Surrogate-model predictions

Within ML-r2SCAN+rVV10, a ZnSe(110)/SiS2(100) junction is found to have a work of separation of 0.16 J/m². a Ni2In3(0001)/PtSb(10-10) junction was studied in ML-r2SCAN+rVV10, where its work of separation equals 1.58 J/m². an AgGaTe2(110)/NaO(10-10) junction was studied in ML-r2SCAN+rVV10, where its work of separation equals 0.99 J/m². Within ML-r2SCAN+rVV10, P4/mmm FePd(001) on I-4 Zr3Te(110) is found to have a work of separation of 4.47 J/m². a NbAs(001)/Ru(10-10) junction was studied in ML-r2SCAN+rVV10, where its work of separation equals 5.42 J/m². Within ML-r2SCAN+rVV10, a Nb4N5(001)/HfSiS(001) junction is found to have a work of separation of 1.05 J/m². Within ML-r2SCAN+rVV10, a K(110)/ThP(100) junction is found to have a work of separation of 0.51 J/m². a CoPt(100)/MnPt(101) junction was studied in ML-r2SCAN+rVV10, where its work of separation equals 3.95 J/m². an In(001)/HfGeO4(001) junction was studied in ML-r2SCAN+rVV10 (remark: this method failed a lab check: work of separation), where its work of separation equals 0.46 J/m². Within ML-r2SCAN+rVV10, a MgSb2O6(001)/ZrSe2(0001) junction is found to have a work of separation of 0.35 J/m². Within ML-r2SCAN+rVV10, a NdZn(100)/Ho(10-10) junction is found to have a work of separation of 2.51 J/m². a Mo3Ge(100)/ZnGa2Se4(100) junction was studied in ML-r2SCAN+rVV10 (remark: this method failed a lab check: work of separation), where its work of separation equals 2.05 J/m². Within ML-r2SCAN+rVV10, a SrS(100)/Cu2ZnGeTe4(001) junction is found to have a work of separation of 0.7 J/m². a hexagonal La(0001)/hexagonal Co(0001) junction was studied in ML-r2SCAN+rVV10, where its work of separation equals 3.29 J/m². Within ML-r2SCAN+rVV10, a Bi(01-12)/HfSi(210) junction is found to have a work of separation of 1.28 J/m². P63/mmc Sr(0001) on P6/mmm LaCu2(0001) was studied in ML-r2SCAN+rVV10, where its work of separation equals 2.29 J/m². Within ML-r2SCAN+rVV10, Y(0001) on WSi2(101) (molybdenum disilicide structure) (remark: this method has passed no lab check, and failed one on pairs that react) is found to have a work of separation of 3.42 J/m². an YPt3(100)/Li2Se(110) junction was studied in ML-r2SCAN+rVV10 (remark: this method failed a lab check: work of separation), where its work of separation equals 1.45 J/m². Within ML-r2SCAN+rVV10, a CsCuO(010)/GdNbO4(110) junction is found to have a work of separation of 1.37 J/m². Zr(0001)/TiSi-ended Ti5Si3(10−11) (Mn5Si3 structure) was studied in ML-r2SCAN+rVV10 (remark: this method has passed no lab check, and failed one on pairs that react), where its work of separation equals 3.52 J/m². Within ML-r2SCAN+rVV10, Ca(111)/SrVO3(110) (cubic perovskite structure) (remark: this method has passed no lab check, and failed one on pairs that react) is found to have a work of separation of 1.94 J/m². Within ML-r2SCAN+rVV10, a LuPd(110)/Ru7B3(11-20) junction is found to have a work of separation of 4.03 J/m². Sr(001)/KCl(110) (rock salt structure) was studied in ML-r2SCAN+rVV10 (remark: this method failed a lab check: a work of adhesion's change between two substrates), where its work of separation equals 0.36 J/m². P63/mmc AuSn(10-11) on P4/nmm InBi(001) was studied in ML-r2SCAN+rVV10, where its work of separation equals 0.84 J/m².